Estimated by a model fitted to DFT

We ran surrogate r2SCAN+rVV10 on a PdGa(100)/t-ZrO₂(001) junction (remark: this method failed a lab check: work of separation) and found that its interfacial work of separation is 1.01 J/m².
When a Ni₂In₃(101̄0)/Nb₃Se₄(101̄0) junction is calculated with surrogate r2SCAN+rVV10, the interfacial work of separation is 1.51 J/m².
When a BaI₂(001)/NaNO₃(0001) junction is calculated with surrogate r2SCAN+rVV10, the interfacial work of separation is 0.46 J/m².
We ran surrogate r2SCAN+rVV10 on a Pt(111)/SiS₂(100) junction (remark: this method failed a lab check: work of separation) and found that its interfacial work of separation is 1.09 J/m².
When Fm-3m InTe(100) on Cmcm YGe(001) is calculated with surrogate r2SCAN+rVV10, the interfacial work of separation is 1.05 J/m².
When a Pt₂Si(112)/VN(100) junction is calculated with surrogate r2SCAN+rVV10, the interfacial work of separation is 1.6 J/m².
We ran surrogate r2SCAN+rVV10 on an Ag(110)/Ti(101̄1) junction and found that its interfacial work of separation is 3.06 J/m².
When Ta(110) on top of Si₂N₂O(110) is calculated with surrogate r2SCAN+rVV10 (remark: this method failed its lab check), the interfacial work of separation is 2.64 J/m².